orthorhombic PtSi(100) on tetragonal Cu2ZnSnSe4(100) by ML-r²SCAN+rVV10 with HSE06 band edges (remark: this method failed a lab check) → electron injection barrier 0.26 eV
Ac3GeS6 (space group Cmc21), (021) surface by ML-r²SCAN+rVV10 → surface energy σ 0.59 J/m^2
junction between In0.9375Al0.0625As0.1875P0.8125 and Zn0.4375Cd0.3125Mg0.25S0.125Se0.875, pseudomorphic on In0.9375Ga0.0625P(001) by ML-HSE06 + SOC (remark: this method failed a lab check) → conduction band offset of Zn0.4375Cd0.3125Mg0.25S0.125Se0.875 with respect to In0.9375Al0.0625As0.1875P0.8125 0.18 eV
Mg3IrAl4 (space group P4/mmm), (111) surface by an ML model of the study of adsorption in HSE06 (starting from r²SCAN's structures) → O adsorption energy (HSE06) -1.99 eV
trigonal NdMg3Zn14Ge2Ir (space group P3, #143) by ML-r2SCAN → shear modulus G 37.3 GPa
Dy3ReO7 (space group C2221), neutral O vacancy, O-rich by ML-r2SCAN → E_form 4.87 eV
ZnInAsTe (space group R3m), Ru on As's site, in the growth that favours it most by ML-r²SCAN+rVV10 with HSE06 band edges (remark: further charges may be stable) → formation energy for EF in the middle of the band gap 2.41 eV
triclinic TlBi15O8F32 (space group P1, #1) by ML-r²SCAN+rVV10 → ΔEf -2.34 eV/atom